Every entry in this file is a machine-learned estimate of what the listed functional would return, not a calculated or measured result. Some random noise has been added.

For the pairing energy (neutral pair from neutral constituents, positive if bound) of a W-on-Ge substitution complexed with a vanadium-on-Ge substitution in zinc blende Si$_{0.5}$Ge$_{0.5}$ (#216, compositionally ordered alloy), ML-estimated HSE yields 1.2 eV.
As for Ag(001)/V2C(110) (ζ-Fe2N type) with 0.89 ML of C between film and substrate (remark: this method has passed no lab check, and failed one on pairs that react), the separation energy per unit area (after relaxation, impurity kept on the side that minimizes the energy) with ML-estimated r²SCAN+rVV10 comes out at about 0.9 J m⁻².
Question: For the Ag(111)/SiO2(101) (α-cristobalite structure) stack with C at a dose of 3.7e14 cm^-2 between the layers (remark: not checked against measurements), what is the interfacial work of separation (both surfaces relaxed, impurity retained by the one that binds it more strongly) in ML-estimated r²SCAN? Answer: 0.16 J m⁻².
ML-estimated HSE predicts the total association energy (energy released when the vacancy and all dopants come together, all species neutral) for a vacancy with two N and two Mg on neighbouring lattice sites in diamond cubic Si to be about 7.0 eV.
The work of separation that ML-estimated r²SCAN assigns to Ir(111) on Al-terminated Ti3AlC2(0001) (312 MAX type) with O at 0.44 monolayer coverage between them (remark: not checked against measurements) is about 3.8 J m⁻².
